Within ML-r2SCAN+U shifted to the HSE06 gap, Cr2FeRu3O9 [Pmm2] is found to have a refractive index at 589 nm of 3.00.

Within an ML model of an independent-particle absorption spectrum (r2SCAN+rVV10, shifted to HSE06's gap), CuYS3 [R-3] is found to have a refractive index at 589 nm of 3.26.

Within ML-r2SCAN shifted to the HSE06 gap, LiHoSi₄O₁₀ [P2/c] is found to have a refractive index at 589 nm of 1.60.

CaCr₂Co₄S₁₀ [P2/m] was studied in ML-r2SCAN shifted to the HSE06 gap, where its refractive index at 589 nm equals 4.22.